Estimates for ideal, clean interfaces

AlP(111)A deposited on SmSI(0001); ML-predicted r²SCAN+rVV10; work of separation: 0.45 J/m²